Estimates from a network trained on simulations for known or invented materials (not first-principles results):

At the ML-r2SCAN+rVV10 with HSE06 band edges level, a F-on-Te substitution in TlBiTe3 (R3m) (remark: further charges may be stable) shows a (+1/0) CTL above the VBM of 0.65 eV.

According to ML-hybrid DFT (HSE06), a N-on-Si substitution in copper zinc silicon sulfide (Pc) (remark: further charges may be stable) has a (+1/0) CTL above the VBM of 0.69 eV.

According to ML-hybrid DFT (HSE06), Dy on Cu's site in Cu3TaTe4 (P-43m) (remark: further charges may be stable; 4f levels left out) has a (+1/0) CTL above the VBM of 1.20 eV.

At the ML-r2SCAN with HSE06 band edges level, a Ti self-interstitial in TiBaN2 (Cmce) (remark: further charges may be stable) shows a (+1/0) CTL above the VBM of 2.45 eV.

According to ML-hybrid DFT (HSE06), interstitial O in Y(IO3)3 (P21/c) (remark: further charges may be stable) has a (+1/0) CTL above the VBM of 1.44 eV.

At the ML-r2SCAN with HSE06 band edges level, a Cr-on-Ga substitution in GaNa2IO6 (P21/c) (remark: further charges may be stable) shows a (+1/0) CTL above the VBM of 1.45 eV.

According to ML-r2SCAN+rVV10 with HSE06 band edges, a Sn-on-In substitution in In2Ba4Te2Se5 (P4/mbm) (remark: further charges may be stable) has a (+1/0) CTL above the VBM of 1.49 eV.

According to ML-r2SCAN+rVV10 with HSE06 band edges, a Si-on-Ga substitution in gallium antimonide (F-43m) (remark: further charges may be stable) has a (+1/0) CTL above the VBM of 0.88 eV.